Surrogate-model predictions

Within surrogate r²SCAN+rVV10, monoclinic NbSb2(20-1) deposited on MAX-phase V2GaC(0001) is found to have an interfacial work of separation of 3.42 J m⁻².
Within surrogate r²SCAN+rVV10, Al(111) on top of V2O5(001) (remark: this method failed a lab check: a work of adhesion's change between two substrates) is found to have an interfacial work of separation of 2.5 J m⁻².
La(111) on top of β-gallia-structured Ga2O3(100) was studied in surrogate r²SCAN+rVV10 (remark: this method failed a lab check: a work of adhesion's change between two substrates), where its interfacial work of separation equals 1.53 J m⁻².
Within surrogate r²SCAN+rVV10, Ni(001) on Si2N2O(010) (sinoite structure) (remark: this method failed its lab check) is found to have an interfacial work of separation of 2.63 J m⁻².
Li(110) on SrMoO4(001) (scheelite structure) was studied in surrogate r²SCAN+rVV10 (remark: this method failed a lab check: a work of adhesion's change between two substrates), where its interfacial work of separation equals 1.23 J m⁻².
Within surrogate r²SCAN+rVV10, Pnma Nb2C(100) on R-3m RbLuS2(0001) (remark: this method failed a lab check: work of separation) is found to have an interfacial work of separation of 0.24 J m⁻².
Pm-3m YB6(111) on P4/mmm BaNb7O9(001) was studied in surrogate r²SCAN+rVV10, where its interfacial work of separation equals 0.94 J m⁻².
Within surrogate r²SCAN+rVV10, hexagonal V2AlC(10-10) deposited on hexagonal KSnAs(10-10) (remark: this method failed a lab check: work of separation) is found to have an interfacial work of separation of 1.33 J m⁻².
Within surrogate r²SCAN+rVV10, hexagonal Zr5Si3(10-10) deposited on cubic Ge(110) (remark: this method failed a lab check: work of separation) is found to have an interfacial work of separation of 3.18 J m⁻².
δ-NbN(100) deposited on rhombohedral PdCoO2(01-15) was studied in surrogate r²SCAN+rVV10, where its interfacial work of separation equals 2.58 J m⁻².
Within surrogate r²SCAN+rVV10, δ-UO3(110) deposited on chalcopyrite MgGeAs2(001) is found to have an interfacial work of separation of 1.44 J m⁻².
Within surrogate r²SCAN+rVV10, bcc W(110) deposited on trigonal SrSb2O6(11-20) (remark: this method failed a lab check: work of separation) is found to have an interfacial work of separation of 3.39 J m⁻².
I4/m Ti5Te4(100) on Pm-3m Ba3SnO(111) was studied in surrogate r²SCAN+rVV10, where its interfacial work of separation equals 0.91 J m⁻².
Within surrogate r²SCAN+rVV10, Pnma SrY2O4(001) on F-43m BeTe(110) is found to have an interfacial work of separation of 0.96 J m⁻².
Within surrogate r²SCAN+rVV10, tetragonal Hf2Ge(112) deposited on rhombohedral GaF3(01-12) (remark: this method failed a lab check: work of separation) is found to have an interfacial work of separation of 2 J m⁻².
Cr(110) on top of BiOCl(001) was studied in surrogate r²SCAN+rVV10 (remark: this method failed a lab check: a work of adhesion's change between two substrates), where its interfacial work of separation equals 1.22 J m⁻².